{"compound": "NbB2 on 6H-SiC(0001)", "method": "ML-r2SCAN with HSE06 band edges", "remark": "this method failed a lab check", "electron barrier [eV]": 0.12}
{"compound": "interface between Ti5Sn3 and c-BN(001)", "method": "ML-r2SCAN with HSE06 band edges", "remark": "this method failed a lab check", "electron barrier [eV]": 2.92}
{"compound": "interface between Pt2Sn3 and 4H-SiC(0001)", "method": "ML-r2SCAN with HSE06 band edges", "remark": "this method failed a lab check", "electron barrier [eV]": 1.56}
{"compound": "PdZn on c-BN(001)", "method": "ML-r2SCAN with HSE06 band edges", "remark": "this method failed a lab check", "electron barrier [eV]": 3.25}
{"compound": "interface between Nb3Ge and Ge(111)", "method": "ML-r2SCAN with HSE06 band edges", "remark": "this method failed a lab check", "electron barrier [eV]": 0.51}
{"compound": "interface between BeCu and ZnO(000-1)", "method": "ML-r2SCAN with HSE06 band edges", "remark": "this method failed a lab check", "electron barrier [eV]": 0.16}
{"compound": "interface between PtZn and InAs(110)", "method": "ML-r2SCAN with HSE06 band edges", "remark": "this method failed a lab check", "electron barrier [eV]": -0.43}
{"compound": "interface between Pd5B2 and BP(001)", "method": "ML-r2SCAN with HSE06 band edges", "remark": "this method failed a lab check", "electron barrier [eV]": 1.33}
{"compound": "Zr5Si3 on 3C-SiC(001)", "method": "ML-r2SCAN with HSE06 band edges", "remark": "this method failed a lab check", "electron barrier [eV]": 0.42}
{"compound": "interface between Yb3Ge5 and β-Ga2O3(001)", "method": "ML-r2SCAN with HSE06 band edges", "remark": "this method failed a lab check", "electron barrier [eV]": -0.02}
{"compound": "NiB on 6H-SiC(0001)", "method": "ML-r2SCAN with HSE06 band edges", "remark": "this method failed a lab check", "electron barrier [eV]": 1.47}
{"compound": "interface between HfSn and InP(110)", "method": "ML-r2SCAN with HSE06 band edges", "remark": "this method failed a lab check", "electron barrier [eV]": 0.22}
{"compound": "TaPd3 on GaAs(001)", "method": "ML-r2SCAN with HSE06 band edges", "remark": "this method failed a lab check", "electron barrier [eV]": 0.64}
{"compound": "interface between VNi3 and GaP(110)", "method": "ML-r2SCAN with HSE06 band edges", "remark": "this method failed a lab check", "electron barrier [eV]": 1.23}
{"compound": "interface between PdCu3 and ZnSe(001)", "method": "ML-r2SCAN with HSE06 band edges", "remark": "this method failed a lab check", "electron barrier [eV]": 1.16}
{"compound": "interface between Y5Sn3 and SiGe(110)", "method": "ML-r2SCAN with HSE06 band edges", "remark": "this method failed a lab check", "electron barrier [eV]": 0.55}
{"compound": "interface between Nb6C5 and α-Ga2O3(0001)", "method": "ML-r2SCAN with HSE06 band edges", "remark": "this method failed a lab check", "electron barrier [eV]": 0.42}
{"compound": "interface between Mo3Os and c-BN(001)", "method": "ML-r2SCAN with HSE06 band edges", "remark": "this method failed a lab check", "electron barrier [eV]": 3.49}
{"compound": "VNi3 on ZnSe(110)", "method": "ML-r2SCAN with HSE06 band edges", "remark": "this method failed a lab check", "electron barrier [eV]": 0.76}
{"compound": "interface between Au2Ga and Ge(111)", "method": "ML-r2SCAN with HSE06 band edges", "remark": "this method failed a lab check", "electron barrier [eV]": 0.71}
{"compound": "ScNiGa2 on H-terminated diamond(110)", "method": "ML-r2SCAN with HSE06 band edges", "remark": "this method failed a lab check", "electron barrier [eV]": 4.89}
{"compound": "Sc3RuC4 on SiGe(001)", "method": "ML-r2SCAN with HSE06 band edges", "remark": "this method failed a lab check", "electron barrier [eV]": 0.40}
{"compound": "interface between PdGa5 and SiGe(001)", "method": "ML-r2SCAN with HSE06 band edges", "remark": "this method failed a lab check", "electron barrier [eV]": 0.80}
{"compound": "interface between TaNi3 and CdS(10-10)", "method": "ML-r2SCAN with HSE06 band edges", "remark": "this method failed a lab check", "electron barrier [eV]": 0.22}